Estimates, from a fitted model

For each compound: ML-estimated formation enthalpy [eV/atom]; ML-estimated Debye temperature [K]
Br5Er = -1.46 115
Ge0.6Sn0.4 [Fd-3m, no. 227] = 0.01 282
MoSi3 = -0.35 716
RbSe2Tl = -0.75 139
NSi = -1.19 672
Mn2Si = -0.33 554
TiGa2 = -0.44 434
Ge0.98Si0.02O2 = -1.97 469
Hf0.2Pm1.8O3 = -3.80 407
Cu2Se3O8 = -0.90 282
Si6Mo3N14 = -0.78 657
La2O10Re2S = -2.44 329
Co2SiSn [Fm-3m, no. 225] = -0.26 400
CaP4H8S5O14 = -1.60 322
MgAg2GeS4 [I-42m] = -0.65 247
Mn0.4715Fe0.4715O = -1.77 452